compound, symmetry, method, result
tetragonal In2SnSe, "I-42d, tetragonal", ML-r2SCAN meta-GGA, α_V/3 at 300 K 7.6 10⁻⁶/K
Ta6CrFe5, Cmmm, "ML-r2SCAN, quasi-harmonic to first order", average linear CTE at 300 K (r2SCAN) 6.5 10⁻⁶/K
monoclinic Ca14Ge8Sb2O35, "C2, monoclinic", "ML-r2SCAN, quasi-harmonic to first order", average linear CTE at 300 K (r2SCAN) 8.7 10⁻⁶/K
tetragonal CaNi6B4, "P-4m2, tetragonal", ML-r2SCAN meta-GGA, α_V/3 at 300 K 9.6 10⁻⁶/K
orthorhombic LaTi2Sn, "Cmcm, orthorhombic", "ML-r2SCAN, quasi-harmonic to first order", average linear CTE at 300 K (r2SCAN) 9.9 10⁻⁶/K
rhombohedral BiInTe2, "R-3m, rhombohedral", "ML-r2SCAN+rVV10, quasi-harmonic to first order", average linear CTE at 300 K (r2SCAN) 21.7 10⁻⁶/K
Mg2HfO4, Fmm2, ML-r2SCAN meta-GGA, α_V/3 at 300 K 7.4 10⁻⁶/K
Fe3Co2, P3, "ML-r2SCAN, quasi-harmonic to first order", average linear CTE at 300 K (r2SCAN) 10.2 10⁻⁶/K
orthorhombic NdSmSc2O6, "Pnma, orthorhombic", ML-r2SCAN meta-GGA, α_V/3 at 300 K 8.0 10⁻⁶/K
orthorhombic Ba2GeS4, "Pnma, orthorhombic", ML-r2SCAN meta-GGA, α_V/3 at 300 K 19.9 10⁻⁶/K
Hf3TeS3, P63/m, "ML-r2SCAN+rVV10, quasi-harmonic to first order", average linear CTE at 300 K (r2SCAN) 8.7 10⁻⁶/K
monoclinic Zr5Fe2Mn8Sn2Si3, "C2/m, monoclinic", "ML-r2SCAN+rVV10, quasi-harmonic to first order", average linear CTE at 300 K (r2SCAN) 10.4 10⁻⁶/K
triclinic Y13C62, "P-1, triclinic", "ML-r2SCAN, quasi-harmonic to first order", average linear CTE at 300 K (r2SCAN) 6.6 10⁻⁶/K
tetragonal BaRaMg6S4O4, "I-4, tetragonal", ML-r2SCAN meta-GGA, α_V/3 at 300 K 9.8 10⁻⁶/K
hexagonal La2Tc3Ga, "P63/mmc, hexagonal", "ML-r2SCAN, quasi-harmonic to first order", average linear CTE at 300 K (r2SCAN) 10.1 10⁻⁶/K
La2MgAl3Zn2Au6, P31m, ML-r2SCAN meta-GGA, α_V/3 at 300 K 14.0 10⁻⁶/K